Estimated by a model fitted to DFT

Mo2GaC(0001) (P6_3/mmc)/Mg(0001) (P6_3/mmc) interface
functional: estimated r²SCAN+rVV10
work of separation: 3.5 J/m²

I4/mmm Ba4As2O(101) on Fm-3m K2S(111)
functional: estimated r²SCAN+rVV10
work of separation: 0.5 J/m²

Y2BiO2(001) (I4/mmm)/LiGa(111) (Fd-3m) interface
functional: estimated r²SCAN+rVV10
work of separation: 1.5 J/m²

Lu(10-10) (P6_3/mmc)/TiAl3(001) (I4/mmm) interface
functional: estimated r²SCAN+rVV10
work of separation: 3.1 J/m²

NaCl(110) (Fm-3m)/PrScO3(100) (Pnma) interface
functional: estimated r²SCAN+rVV10
work of separation: 0.9 J/m²

LaMg3(110) (Fm-3m)/TaN(11-20) (P-6m2) interface
functional: estimated r²SCAN+rVV10
work of separation: 3.1 J/m²

Mo(110) (Im-3m)/GeTe(110) (Fm-3m) interface
functional: estimated r²SCAN+rVV10
remark: this method failed a lab check: work of separation
work of separation: 2.5 J/m²

Ni5Ge3(110) (C2)/TaB(001) (Cmcm) interface
functional: estimated r²SCAN+rVV10
work of separation: 4.6 J/m²